Predictions of a model fitted to DFT for real and hypothetical materials (not calculations)

We ran ML-HSE06 + SOC on CdSe/Hg$_{0.4375}$Cd$_{0.125}$Mg$_{0.4375}$Se on a (001) Zn$_{0.52}$Cd$_{0.48}$Se substrate (remark: this method failed a lab check) and found that its hole barrier from the first layer into the second layer is 0.07 eV.